Properties predicted by machine learning for possibly hypothetical materials (not first-principles results).

Calculations on CaAl2Ga2Se4S2 in P-1 with ML-r²SCAN+rVV10 yield an electron effective mass of 0.58 electron masses.
Calculations on the (100) surface of tetragonal ScHfZrCu in #99 with ML-r2SCAN yield a work function of 3.49 eV.
With ML-r2SCAN, we obtain for Ta3Fe on amorphous HfO2 (remark: a learned potential made the glass; this method failed a lab check) an effective work function of 3.74 eV.
Calculations on orthorhombic Ca3Ga2As4 in #58 with ML-HSE06 yield an electronic permittivity of 9.8.
With ML-HSE06, we obtain for monoclinic TlPaOI4 in #12 a predicted band gap of 2.22 eV.
With ML-r2SCAN, we obtain for orthorhombic SrIr4Sn2 in #62 a formation energy of -0.29 eV per atom.
Calculations on amorphous Mg50As44Ti6 oxide with ML-r2SCAN (remark: a learned potential made the glass) yield a predicted gap with tail states of 3.45 eV.
With ML-r2SCAN, we obtain for orthorhombic Ti3Pd4In in #51 a plasma frequency of 2.59 eV.
Calculations on a vacancy on the lanthanum sublattice in tetragonal LaZnAsTe in #129 with ML-HSE06 (remark: further charges may be stable) yield a transition level above valence band (0/-1) of 0.06 eV.
Calculations on tetragonal Lu2Zn2O5 in #122 with ML-HSE06 yield an electronic permittivity of 3.69.
With ML-r²SCAN with HSE06 band edges, we obtain for VPt on 3C-SiC(001) (remark: this method failed a lab check) an electron barrier of 0.65 eV.
With ML-r²SCAN+rVV10, we obtain for the MnTe bilayer (remark: this method failed a lab check) a work of separation of 0.318 J/m².
With ML-HSE06 + SOC, we obtain for the GaAs0.125P0.625Sb0.25/GaP0.3125As0.6875 heterojunction (substrate: GaAs0.25P0.75(001)) (remark: this method failed a lab check) an electron barrier from the first layer into the second of 0.12 eV.
Calculations on a carbon substitutional on oxygen in monoclinic YFeO2(O2) in #8 with ML-HSE06 (remark: further charges may be stable) yield a transition level above valence band (+1/0) of 1.63 eV.
Calculations on 1L-MoS2/Bi (01-12) with ML-r²SCAN+rVV10 with HSE06 band edges (remark: this method failed a lab check) yield an electron barrier of 0.35 eV.
With ML-r2SCAN, we obtain for triclinic AgRbZnSiTeSe3 in #2 a formation energy of -0.70 eV per atom.
With ML-r²SCAN with HSE06's shift, we obtain for non-crystalline (Al0.76Bi0.24)2O3 (remark: a learned potential made the glass; this method failed a lab check) a predicted Tauc gap of 4.14 eV.
With ML-r2SCAN, we obtain for trigonal Sc2TaMoIO8 in #150 a predicted band gap of 1.15 eV.
Calculations on monoclinic Li3TbLuSeI7 in #8 (300 K) with ML-r²SCAN+rVV10 yield an isotopically pure lattice thermal conductivity of 0.60 W/(m K).
With an ML model of the study of a defect (r²SCAN+rVV10, against HSE06's band edges), we obtain for a hydrogen interstitial in cubic Nb4Pt4In3Ga in #215 (remark: further charges may be stable) a defect's formation energy in mid-gap, under the growth that favours it of 1.08 eV.
With ML-r²SCAN with HSE06's shift, we obtain for non-crystalline Te-Si-Zr-Zn-O (cation ratio Te:Si:Zr:Zn = 52:25:16:7) (remark: a learned potential made the glass; this method failed a lab check) a predicted Tauc gap of 3.87 eV.
Calculations on Y2ZrSn3Pd6 in P-3 with ML-r2SCAN yield a predicted band gap of 0.00 eV.
With ML-r2SCAN, we obtain for the (130) surface of orthorhombic MnCoSn in #63 a surface energy of 1.17 J/m².
With ML-r²SCAN with HSE06 band edges, we obtain for Pd3P on top of Ge (111) (remark: this method failed a lab check) an electron barrier of 0.63 eV.
Calculations on a neutral vacancy on the titanium sublattice in monoclinic Ti8NiBi2 in #12 (Ti-rich growth conditions) with ML-r²SCAN+rVV10 yield a formation energy of 1.07 eV.
Calculations on trigonal Y2SeO6 in #150 with ML-r2SCAN yield an electron effective mass of 0.83 electron masses.
Calculations on orthorhombic HfTa3Co2 in #42 with ML-r2SCAN yield a shear modulus of 59 GPa.
With ML-r²SCAN with HSE06 band edges, we obtain for TiAl3 on top of c-BN (001) (remark: this method failed a lab check) an electron barrier of 2.89 eV.
Calculations on Ti2AlC on top of α-Ga2O3 (0001) with ML-r²SCAN with HSE06 band edges (remark: this method failed a lab check) yield an electron barrier of -0.22 eV.
With ML-r2SCAN, we obtain for cubic Ta3Zn3C in #227 a phonon-limited resistivity at 300 K of 107 μΩ cm.
With ML-r2SCAN, we obtain for Ti at infinite dilution in hexagonal elemental manganese in #194 a heat of solution from its element of -0.30 eV.
Calculations on TaB2 on top of Si (001), with Se segregated at the interface with ML-r²SCAN with HSE06 band edges (remark: this method failed a lab check) yield an electron barrier of 0.30 eV.